Surrogate-model predictions

At the ML-predicted r²SCAN+rVV10 level, L12 VRh₃(111) with a D022 NbGa₃(001) overlayer shows a work of interfacial separation of 4.18 J/m². According to ML-predicted r²SCAN+rVV10, β-W(111) with a cubic V₃Sn(111) overlayer has a work of interfacial separation of 6.27 J/m².